Surrogate-model predictions for materials that may not exist (not simulated directly).

Re(0001) coating on Re-terminated ReB2(0001) by ML-r2SCAN+rVV10 (remark: this method failed a lab check) => W_sep 5.80 J m-2
Ce(001) coating on baddeleyite-type HfO2(111) by ML-r2SCAN+rVV10 (remark: this method failed a lab check) => W_sep 1.68 J m-2
TiAl(101) coating on NiSi(111) by ML-r2SCAN+rVV10 (remark: this method failed a lab check) => W_sep 3.51 J m-2
TiAl(101) coating on BaO(110) by ML-r2SCAN+rVV10 (remark: this method failed a lab check) => W_sep 1.68 J m-2
Bi(0001) coating on VB(111) by ML-r2SCAN+rVV10 (remark: this method failed a lab check) => W_sep 1.24 J m-2
Pb(111) on BeO(11−20) (wurtzite structure) by ML-r2SCAN+rVV10 (remark: this method failed a lab check) => W_sep 0.33 J m-2
Cu3Au(111) on Ga2O3(100) (β-gallia structure) by ML-r2SCAN+rVV10 (remark: this method failed a lab check) => W_sep 0.75 J m-2
Os(0001) coating on ZnF2(100) by ML-r2SCAN+rVV10 (remark: this method failed a lab check) => W_sep 0.93 J m-2